Within ML-r2SCAN, CsKTc2O8 (space group Fm-3m, no. 225) is found to have a me* of 5 m0.
I4/mcm W5Si3(101)/Imma Zn2SnO4(010) [spinel (110)] was studied in ML-r2SCAN+rVV10 with HSE06 band edges (remark: this method failed a lab check), where its n-type Schottky barrier height equals 0.1 eV.
Within ML-r2SCAN, a neutral N vacancy in Ti24Mn3N14 (space group R3m) (N-rich) is found to have an E_f of 3.5 eV.
an AuIrS4(100) slab (space group P2/m, no. 10) was studied in ML-r2SCAN, where its E_vac − E_VBM equals 6.0 eV.
Ba2Bi2PPt3 (space group I4/m, no. 87) was studied in ML-r2SCAN+rVV10, where its bulk modulus B0 equals 74 GPa.
Within ML-r2SCAN+rVV10, bilayer Sr2Tl2S5 (remark: this method failed a lab check) is found to have a W_sep of 0.35 J m⁻².
a ZrRu2/SiGe(001) Schottky contact was studied in ML-r2SCAN with HSE06 band edges (remark: this method failed a lab check), where its n-type Schottky barrier height equals 0.5 eV.
Within ML-HSE06, the (010) surface of Ho2Zn(SO4)2(TeO3)2 (space group P-1) (from the bulk band edges) (remark: 4f levels left out) is found to have an E_vac − E_VBM of 8.3 eV.
the interface between Ga(010) and TiO2-ended BaTiO3(001) was studied in ML-r2SCAN+rVV10 with HSE06 band edges, where its n-type Schottky barrier height equals 0.0 eV.
The S_Ge defect in RbYGeTe3S (space group P212121, no. 19) (under the most favorable growth conditions for the defect) was studied in ML-r2SCAN+rVV10 with HSE06 band edges (remark: further charges may be stable), where its defect formation energy E^f for a mid-gap Fermi level equals 2.0 eV.
Within ML-r2SCAN+rVV10, the HfN(100)/1L Sb2Te3 contact is found to have an unrelaxed W_sep of 1.6 J m⁻².
Within ML-PBEsol, Y7Ta2Ir4 (space group P3m1, no. 156) is found to have a room-temperature resistivity of 150 micro-ohm cm.
a-Si$_{0.66}$Al$_{0.27}$W$_{0.07}$O$_{1.61}$N$_{0.22}$ was studied in ML-HSE06 (remark: a learned potential made the glass), where its estimated band gap Eg including band-tail states equals 4.3 eV.
Within ML-r2SCAN+U, Cu3MgMnSbO6 (space group C2) is found to have a modulus of rigidity (G) of 42 GPa.
Within ML-HSE06, GaVSbO6 (space group Pna21, no. 33) is found to have a high-frequency dielectric constant ε∞ of 4.8.
KCaPOsS5 (space group P-1, no. 2) was studied in ML-r2SCAN, where its ε(0) equals 10.